Machine-learning estimates, not calculations

Ta, C_Ta–V_Ta complex, bcc | ML-r2SCAN | migration barrier 1.64 eV
zinc-blende AlAs, La interstitial in the +3 charge state | ML-HSE06 | migration barrier 1.83 eV